formula	space group	functional	distance to the next conduction band of its spin [eV]
Ba₂MnF₇	No. 14	ML-r2SCAN+U	0.00
NaZr₂CuF₁₁	No. 12	ML-r2SCAN+U	2.97
CaV₂Fe₂HO₉	No. 55	ML-r2SCAN+U	0.00
Ba₂CuGe₂O₇	No. 15	ML-r²SCAN	0.42